Values estimated by a neural network (not calculations)

amorphous Ta79Ga21 oxide by ML-DFT (r2SCAN) (remark: a learned potential made the glass) → formation energy per atom -2.77 eV per atom
a-Zr0.57Hf0.32Y0.11O1.945 by ML-r2SCAN+rVV10 (remark: a learned potential made the glass) → formation energy per atom -3.71 eV per atom
a-Ge0.04Sb0.19Se0.77 by ML-DFT (r2SCAN) (remark: a learned potential made the glass) → DC dielectric constant 16.2
GaAl2C (P63/mmc) by ML-DFT-PBEsol → resistivity ρ at 300 K 17.5 micro-ohm cm
NbSeO5 (P1), neutral O vacancy, O-rich by ML-r2SCAN+rVV10 → defect formation energy 1.28 eV
VS3 (P21/c) by ML-hybrid DFT (HSE06) → estimated band gap 1.36 eV
Nb2TaZr3Ge3 (Pmn21) by ML-DFT (r2SCAN) → resistivity ρ at 300 K 50 micro-ohm cm
Be2RuSi (P4/mmm), (001) slab by ML-DFT (r2SCAN) → work function Φ 4.70 eV
amorphous Zr59Ti35Nb6 oxide by ML-DFT (r2SCAN) (remark: a learned potential made the glass) → DC dielectric constant 25.7
a-Ta2Ti2O9 on an InGaAs2 substrate by ML-r2SCAN with hybrid band edges (remark: a learned potential made the glass; this method failed a lab check) → ΔE_c (Ta2Ti2O9 relative to InGaAs2) 1.72 eV
Si4O7 (R-3) by ML-DFT (r2SCAN) → E_f -2.83 eV per atom
tetragonal Ni2B(101) grown on cubic HfRu(110) by ML-r2SCAN+rVV10 (remark: this method failed a lab check) → work of separation 4.63 J m⁻²
Mo31V14N48 (P-31m) by ML-DFT (r2SCAN) → estimated band gap 0.00 eV
(Pb,Nb)O_x-inserted amorphous SiO2/HfO2 (inserted cations: 75% Pb, 25% Nb) by ML-DFT (r2SCAN) (remark: a learned potential made the glass; this method failed a lab check; the HfO2 is largely crystalline) → Vth change -0.725 V
LiMgRhH6 (F-43m) by ML-DFT (r2SCAN) → E_f -0.41 eV per atom
La5Ce2Mn (R-3m) by ML-DFT-PBEsol → compression modulus 35.1 GPa